Please note that all values here are machine-learned estimates of the indicated method's results, not actual calculations or measurements. Some random noise has been added.

Going by ML-predicted HSE06, the complex binding energy (sum of the two neutral formation energies minus that of the neutral pair) for a single Cd atom replacing Ge adjacent to a single Ta interstitial in Ge should be 1.5 eV.
For a system consisting of a defect pair in Ge with a substitutional vanadium atom next to interstitial Pt, the ML-predicted HSE06 pair binding energy (energy of the isolated neutral defects minus that of the neutral pair) is 1.00 eV.
In ML-predicted HSE06, the defect-defect binding energy associated with Cd on the Ge sublattice in the first coordination shell of a single Cu atom replacing Ge in Ge (remark: all defects neutral) is about 0.9 eV.
Note that the ML-predicted HSE06 total association energy (energy released when the vacancy and all dopants come together, all species neutral) for a single GaSn2V defect in Ge (Fd-3m) is 1.6 eV.
Next is interstitial Sc added to the vacancy-centred InV cluster in silicon, where ML-predicted HSE06 puts the incremental binding energy (separate cluster and interstitial minus the combined complex, all neutral) at 3.2 eV.
ML-predicted HSE06 pair stabilization energy (energy saved by combining two neutral defects into a neutral complex) for substitutional vanadium on the Si site and a single vanadium interstitial on neighbouring sites in Si (Fd-3m): 2.3 eV.
The defect-defect binding energy obtained with ML-predicted HSE06 for the first-neighbour pair formed by the Mn_i defect and Mg at a site normally held by Ge in Ge (remark: all defects neutral) is 2.1 eV.
The ML-predicted HSE06 functional places the interstitial trapping energy for one O atom in an interstitial position bound to the dopant-decorated vacancy B4V in silicon (remark: all defects neutral) at 1.8 eV.
Q: What is the ML-predicted HSE06 defect-pair binding energy (all species neutral, positive for attraction) for Zr on a host lattice site adjacent to substitutional Pd in Si (Fd-3m)? A: about 1.6 eV.
Note that the ML-predicted HSE06 neutral-interstitial binding energy for Ge (Fd-3m) containing an interstitial Cr atom attached to the SiV cluster is about 3.75 eV.
Checked the ML-predicted HSE06 vacancy-dopant cluster binding energy (amount by which the neutral cluster lies below all its isolated neutral parts) for a complex of one vacancy and two S and two Se on adjoining lattice sites in germanium and got about 8.59 eV.
